To the reader: each result here is what a machine-learned model estimates the named functional would give, not a calculation or measurement. Some random noise has been added.

Modelling the Ru-N pair (Ru_i–N_Ge) in zinc blende SiGe (alloy with ordered site occupancy) with ML-HSE, one finds that the binding energy (positive if they attract) (between neutral defects) is 1.9 eV.
For Ba on Si's site next to interstitial Ru in diamond cubic Si (Fd-3m), the ML-HSE binding energy (positive if they attract) (between neutral defects) is 2.77 eV.
Within ML-HSE, the pairing energy (neutral pair from neutral constituents, positive = bound) for the Sn(Ge)-Au(Si) complex in zinc-blende SiGe (F-43m, an ordered alloy) comes to 0.50 eV.
In the ML-HSE description of a pair made of an interstitial tantalum atom and a tin-on-silicon substitution in zinc-blende SiGe (an ordered alloy), the binding energy Eb for neutral defects (positive means attraction) is 0.6 eV.
Note on interstitial Au trapped by a monovacancy with four B substituted in its first shell in diamond cubic silicon: sequential binding energy (energy with which the preformed neutral cluster holds one further neutral interstitial) with ML-HSE is 4.47 eV.
The Eb (neutral pair from neutral constituents, isolated defects minus complex) obtained with ML-HSE for the (Hf_Si + Ag_i) complex in silicon is about 1.8 eV.
Within the ML-HSE approximation, the binding energy (positive if they attract) (between neutral defects) for a defect pair of a substitutional F atom and a substitutional vanadium atom in diamond-cubic Ge takes the value 1.95 eV.
Applied to the vacancy-dopant cluster As3V in α-Ge after capturing an extra B atom between lattice sites, ML-HSE gives the neutral-interstitial binding energy as 3.4 eV.
Going by ML-HSE, the binding energy (positive if they attract) (between neutral defects) for a complex of substitutional N and interstitial Mo in Ge should be about 2.86 eV.
Note on a bromine-on-germanium substitution adjacent to a manganese interstitial defect in zinc-blende Si₀.₅Ge₀.₅ (chemically ordered alloy): E_bind (energy cost of separating the pair) for neutral defects with ML-HSE is 1.2 eV.
ML-HSE puts the binding energy (positive if they attract) (between neutral defects) for the (Au_i–C_i) defect complex in diamond-cubic germanium (#227) at 1.0 eV.
